ZrAl₅Cu₆Sn₂Pd₈ (No. 47) by ML-r2SCAN => formation energy -0.53 eV/atom
intermetallic Rh₃GaAl₂ (No. 123) by ML-r2SCAN => formation energy -1.03 eV/atom